Task: estimate the ML-r²SCAN result for C₂CsLaO₆ in C2/c (remark: without LO-TO splitting).
Answer: highest zone-center phonon 1539 cm⁻¹

Task: estimate the ML-r²SCAN result for Al₃CaGe in I4mm (remark: without LO-TO splitting).
Answer: highest zone-center phonon 346 cm⁻¹

Task: estimate the ML-r²SCAN+rVV10 result for Hf₂Pb₃S₇ in Cmc2₁ (remark: without LO-TO splitting).
Answer: highest zone-center phonon 366 cm⁻¹

Q: What does ML-r²SCAN+U give for GeF₂ (germanium difluoride) in Pnma (remark: without LO-TO splitting)?
A: The highest zone-center phonon is 529 cm⁻¹.

Q: What does ML-r²SCAN give for BiCa₃Sb in Pmmn (remark: without LO-TO splitting)?
A: The highest zone-center phonon is 224 cm⁻¹.

Q: What does ML-r²SCAN+rVV10 give for BrCrNbSe₄ in P2₁/m (remark: without LO-TO splitting)?
A: The highest zone-center phonon is 320 cm⁻¹.

Q: What does ML-r²SCAN give for BaN in Pnnm (remark: without LO-TO splitting)?
A: The highest zone-center phonon is 1213 cm⁻¹.

Task: estimate the ML-r²SCAN+rVV10 result for ClI₂Si in C2/m (remark: without LO-TO splitting).
Answer: highest zone-center phonon 533 cm⁻¹

Q: What does ML-r²SCAN give for O₂₄ScY₁₅ in P3 (remark: without LO-TO splitting)?
A: The highest zone-center phonon is 615 cm⁻¹.

Task: estimate the ML-r²SCAN result for Ag₂Ba₂F₂SeTe in P4mm (remark: without LO-TO splitting).
Answer: highest zone-center phonon 243 cm⁻¹

Q: What does ML-r²SCAN+rVV10 give for Al₂BaLu₂S₃Se₄ in P2/c (remark: without LO-TO splitting)?
A: The highest zone-center phonon is 482 cm⁻¹.

Q: What does ML-r²SCAN+U give for AlBiO₆Sn in P4₂nm (remark: without LO-TO splitting)?
A: The highest zone-center phonon is 758 cm⁻¹.

Q: What does ML-r²SCAN give for Cd₂Nb₂O₇ (cadmium pyroniobate) in P3 (remark: without LO-TO splitting)?
A: The highest zone-center phonon is 859 cm⁻¹.

Task: estimate the ML-r²SCAN result for C₁₃H₁₆BNO₂ in C2/c (remark: without LO-TO splitting).
Answer: highest zone-center phonon 3199 cm⁻¹

Task: estimate the ML-r²SCAN+rVV10 result for Fr3Ag3As2 in R-3m (remark: without LO-TO splitting).
Answer: highest zone-center phonon 228 cm⁻¹

Q: What does ML-r²SCAN+U give for In₂NiO₄ in Imma (remark: without LO-TO splitting)?
A: The highest zone-center phonon is 648 cm⁻¹.